Machine-learning estimates, not calculations

Crystal & Theory & Remark & Result \\
\hline
cubic NiMnSb (100)/orthorhombic Y$_3$Ge$_4$ (001) junction & ML-estimated r²SCAN+rVV10 & - & work of interfacial separation 2.59 J/m^2 \\
Pm-3n V3Ge(100) on Ccce AuSn4(010) & ML-estimated r²SCAN+rVV10 & - & work of interfacial separation 2.35 J/m^2 \\
Im-3m Na(110) on R-3m B6As(10-11) & ML-estimated r²SCAN+rVV10 & this method failed a lab check: work of separation & work of interfacial separation 1.75 J/m^2 \\
hexagonal Re (10-10)/cubic Ge (111) junction & ML-estimated r²SCAN+rVV10 & this method failed a lab check: work of separation & work of interfacial separation 3.12 J/m^2 \\
V-terminated SrVO$_3$ (001) with a Cu (111) overlayer & ML-estimated r²SCAN+rVV10 & this method has passed no lab check, and failed one on pairs that react & work of separation (WoS) 1.31 J/m^2 \\
Fd-3m NdMg2(110) on P-3m1 TiS2(0001) & ML-estimated r²SCAN+rVV10 & this method failed a lab check: work of separation & work of interfacial separation 2.13 J/m^2 \\
L12 PaIr$_3$ (100)/oP$_{10}$-CrB$_4$ (101) junction & ML-estimated r²SCAN+rVV10 & - & work of interfacial separation 4.23 J/m^2 \\
ζ-Fe2N-type V$_2$C (110)/tetragonal Nb$_3$Si (110) junction & ML-estimated r²SCAN+rVV10 & - & work of interfacial separation 4.6 J/m^2 \\
Cu3Au-type VIr$_3$ (100)/trigonal HfS$_2$ (0001) junction & ML-estimated r²SCAN+rVV10 & this method failed a lab check: work of separation & work of interfacial separation 1.59 J/m^2 \\
V(110) on LiGaO2(010) (β-NaFeO2 structure) & ML-estimated r²SCAN+rVV10 & this method failed a lab check: a work of adhesion's change between two substrates & work of separation (WoS) 2.92 J/m^2 \\
A15 Nb$_3$Te (110)/orthorhombic Ru$_2$Si (100) junction & ML-estimated r²SCAN+rVV10 & - & work of interfacial separation 5.88 J/m^2 \\
C2/m AlNbO4(20-1) on P-3m1 Sm2O2S(01-11) & ML-estimated r²SCAN+rVV10 & - & work of interfacial separation 1.11 J/m^2 \\
Pnma Ru4Si3(001) on P63/mmc Tc(10-10) & ML-estimated r²SCAN+rVV10 & - & work of interfacial separation 4.39 J/m^2 \\
cubic SrF$_2$ (111)/trigonal TiS$_2$ (0001) junction & ML-estimated r²SCAN+rVV10 & - & work of interfacial separation 0.25 J/m^2 \\
hexagonal Co (0001)/Td-TaIrTe$_4$ (001) junction & ML-estimated r²SCAN+rVV10 & - & work of interfacial separation 1.36 J/m^2 \\
tetragonal Pt$_2$Si (112)/trigonal TiTe$_2$ (0001) junction & ML-estimated r²SCAN+rVV10 & - & work of interfacial separation 0.92 J/m^2 \\